Machine-learning estimates for possibly hypothetical materials:

Within ML-r²SCAN+rVV10 with HSE06 band edges, Pbca HfO2(010) on Pmc21 AlInN2(010) [wurtzite (10-10)] is found to have a barrier height for holes going from the film to the substrate of -1.92 eV.

a-Si₂₇N₅₉O₁₄ (2.209 g/cc) was studied in ML-r²SCAN+rVV10 (remark: a learned potential made the glass), where its Young's modulus equals 196 GPa.

Within ML-r²SCAN, quasi-harmonic to first order, Mn₆NbZnGa₂Pd₂ [Cmcm, orthorhombic] is found to have a mean linear thermal expansion coefficient at 300 K from r2SCAN of 14.9 10⁻⁶/K.

the tetragonal AgGaSe₂(101)/tetragonal BaZrN₂(001) heterojunction was studied in ML-r²SCAN+rVV10 with HSE06 band edges, where its barrier height for holes going from the film to the substrate equals -0.84 eV.

Within ML-HSE06+SOC, the interface of InGaSb (25% In) with InAlAs (31.25% In), coherently strained to (001)-oriented GaSb (remark: this method failed a lab check) is found to have a barrier height for holes going from the first layer to the second layer of 0.80 eV.

Within ML-r²SCAN, Y₇TmGe₈F₅₆ [P2₁, monoclinic] (remark: without LO-TO splitting) is found to have a highest optical phonon frequency at Γ of 707 cm^-1.

Within ML-r²SCAN, Co₃Ni₂Pt₃ [Immm, orthorhombic] is found to have a formation energy from the elements of -0.11 eV atom⁻¹.

Within ML-r²SCAN+rVV10 with HSE06 band edges, the Al(100)/1L GaS junction (remark: this method failed a lab check) is found to have an n-type barrier height of 0.84 eV.

Within ML-r²SCAN+U, Sm2Co(SO4)2(TeO3)2 [P-1] (at 300 K) is found to have a phonon thermal conductivity of the isotopically pure crystal of 1.32 W/m-K.

The (112̄0) surface plane of Sc₂GaO₄ [R3m, rhombohedral] was studied in ML-r²SCAN, where its specific surface energy equals 1.25 J/m2.

Within ML-r²SCAN+rVV10, a-(SiO₂)₀.₇₉₅(Sc₂O₃)₀.₂₀₅ (remark: a learned potential made the glass) is found to have a ρ of 2.72 g cm⁻³.

Within ML-r²SCAN, Sc10Ge6C [P-31m] (remark: without LO-TO splitting) is found to have a highest optical phonon frequency at Γ of 465 cm^-1.

niobium monoselenide [P4/nmm, tetragonal] was studied in ML-r²SCAN+rVV10, where its modulus of rigidity equals 41.1 GPa.

monolayer phosphorene on Rh(111) was studied in ML-r²SCAN+rVV10 with HSE06 band edges (remark: this method failed a lab check), where its n-type barrier height equals 0.48 eV.

Within ML-r²SCAN+rVV10, rock-salt KF(100) on top of rhombohedral RbDyO₂(0001), coincidence cell 2 (remark: this method failed a lab check) is found to have a work of separation of 0.15 J/m2.

Within ML-PBEsol, Zr3VIr2O [Fd-3m] is found to have a B0 of 220 GPa.

Hf₄Sc₆SnIr₄Ru [Pnma, orthorhombic] was studied in ML-r²SCAN, where its modulus of rigidity equals 51 GPa.

the orthorhombic Sr₂Si(001)/perovskite CaSnO₃(100) heterojunction was studied in ML-r²SCAN+rVV10 with HSE06 band edges, where its barrier height for holes going from the film to the substrate equals 3.86 eV.

The (116) surface plane of SnCN₂ [I4̄2d, tetragonal] was studied in ML-r²SCAN, where its E_ads of NH₃ (r2SCAN) equals -0.84 eV.

Within ML-r²SCAN+rVV10, the AuIn₂(111)/1L MoSe₂ junction is found to have an unrelaxed work of separation W_sep of 0.44 J/m2.

the HfTe₂/1L SnO junction was studied in ML-r²SCAN+rVV10, where its unrelaxed work of separation W_sep equals 0.20 J/m2.

largely disordered CdZr on amorphous ZrO2 with 4.5 O/nm² between them was studied in ML-r²SCAN (remark: a learned potential made the glass), where its unrelaxed work of separation equals 3.91 J/m2.

a-(Y₂O₃)₀.₇₈(Nb₂O₅)₀.₂₂ was studied in ML-r²SCAN+rVV10 (remark: a learned potential made the glass), where its energy of formation ΔEf equals -3.64 eV atom⁻¹.

Sr₃Cu₂In₄ [C2/m, monoclinic] was studied in ML-r²SCAN, where its plasma frequency ωp equals 3.33 eV.

Within ML-r²SCAN, Hf₃Pt₃As₄ [I4̄3d, cubic] (remark: without LO-TO splitting) is found to have a highest optical phonon frequency at Γ of 240 cm^-1.

The (11̄0) surface plane of P₂₄Al₇SbN₃₂ [P1, triclinic] was studied in ML-r²SCAN, where its specific surface energy equals 1.15 J/m2.

The (010) surface of MnSn8P2 [C2/m] was studied in ML-r²SCAN, where its work function equals 4.28 eV.

MnO2 [Pa-3] was studied in ML-r²SCANh (remark: without LO-TO splitting), where its highest optical phonon frequency at Γ equals 732 cm^-1.

Within ML-r²SCAN+rVV10, amorphous Se36Hf35Mg29 oxynitride with 50% N (remark: a learned potential made the glass) is found to have a ρ of 6.41 g cm⁻³.

Within ML-r²SCAN+U, Ca₃Mn₂O₇ [Cmcm, orthorhombic] is found to have a B0 of 167 GPa.

Within an ML model of a learned potential, amorphous Al61As28Y6Sr5 oxide is found to have a ρ of 3.46 g cm⁻³.

The (100) surface plane of Rh₂HfAl [Fm3̄m, cubic] was studied in ML-r²SCAN, where its specific surface energy equals 2.25 J/m2.